ML-r2SCAN gives Pt with Zr in solid solution (650 K) a segregation free energy at grain boundaries (ΔF_seg) of -0.17 eV.
ML-r2SCAN predicts that Ta with F in solid solution (650 K) has a segregation free energy at grain boundaries (ΔF_seg) of -1.42 eV.
ML-r2SCAN predicts that Ru in Al at 650 K has a segregation free energy at grain boundaries (ΔF_seg) of -0.48 eV.
ML-r2SCAN predicts that Al with Ir in solid solution (750 K) has a segregation free energy at grain boundaries (ΔF_seg) of -0.62 eV.
ML-r2SCAN predicts that Se in Ti at 600 K has a segregation free energy at grain boundaries (ΔF_seg) of -0.59 eV.
ML-r2SCAN predicts that Cd in Al at 650 K has a segregation free energy at grain boundaries (ΔF_seg) of -0.37 eV.
ML-r2SCAN predicts that Hf dissolved in Co (hcp) at 800 K has a segregation free energy at grain boundaries (ΔF_seg) of -0.66 eV.
ML-r2SCAN predicts that Al with Tl in solid solution (400 K) has a segregation free energy at grain boundaries (ΔF_seg) of -0.77 eV.